Estimates for ideal, clean interfaces

surrogate r²SCAN+rVV10 run on WN(10-10) (P-6m2)/YbIn(100) (Pm-3m) interface finished: ideal work of separation = 2.23 J m⁻²
surrogate r²SCAN+rVV10 run on CsH(100) (Fm-3m)/CdZnTe2(001) (P-4m2) [zincblende (100)] interface finished: ideal work of separation = 0.76 J m⁻²